{"compound": "Mg2ZnAs2", "space_group": "Cmc2_1", "method": "ML-r2SCAN+rVV10 and r2SCAN", "hole polaron effective mass [m_e]": 0.48}